Estimates from a network trained on simulations for real and hypothetical materials (not first-principles results).

ML-r2SCAN+rVV10 predicts that a film of WTe$_2$(001) (Pmn2$_1$) on BaWO$_4$(001) (I4$_1$/a) (remark: this method failed a lab check) has an interfacial work of separation of 0.31 J/m2. ML-r2SCAN+rVV10 predicts that F-43m InSb(111)A on P6/mmm TaB2(0001) (remark: this method failed a lab check) has an interfacial work of separation of 2.66 J/m2. ML-r2SCAN+rVV10 predicts that a film of Ge$_2$Sb$_2$Te$_5$(0001) (P-3m1) on TiTc(100) (Pm-3m) (remark: this method failed a lab check) has an interfacial work of separation of 2.87 J/m2. ML-r2SCAN+rVV10 gives a film of CuI(100) (F-43m) on K$_2$O(111) (Fm-3m) (remark: this method failed a lab check) an interfacial work of separation of 0.39 J/m2. ML-r2SCAN+rVV10 predicts that a film of Cr$_2$AlC(10-10) (P6$_3$/mmc) on LaSe(100) (Fm-3m) (remark: this method failed a lab check) has an interfacial work of separation of 1.35 J/m2. ML-r2SCAN+rVV10 predicts that R-3m MgAl2Se4(0001) on P-3m1 La2O3(0001) (remark: this method failed a lab check) has an interfacial work of separation of 0.30 J/m2. ML-r2SCAN+rVV10 gives a film of Ba$_2$ZrO$_4$(110) (I4/mmm) on CuAlO$_2$(01-12) (R-3m) (remark: this method failed a lab check) an interfacial work of separation of 1.05 J/m2. ML-r2SCAN+rVV10 gives a film of TiRu(111) (Pm-3m) on GeF$_2$(101) (P2$_1$2$_1$2$_1$) (remark: this method failed a lab check) an interfacial work of separation of 2.40 J/m2. ML-r2SCAN+rVV10 gives a film of InSe(0001) (P-6m2) on FeP$_2$(001) (Pnnm) (remark: this method failed a lab check) an interfacial work of separation of 0.52 J/m2. ML-r2SCAN+rVV10 predicts that I4/mmm BaO2(001) on P63/mmc GaS(0001) (remark: this method failed a lab check) has an interfacial work of separation of 0.30 J/m2. ML-r2SCAN+rVV10 predicts that a film of WC(10-11) (P-6m2) on SrO(100) (Fm-3m) (remark: this method failed a lab check) has an interfacial work of separation of 1.47 J/m2. ML-r2SCAN+rVV10 gives Fm-3m Pt(111) on P-1 HfZrO4(101) [baddeleyite (-101)] (remark: this method failed a lab check) an interfacial work of separation of 1.55 J/m2.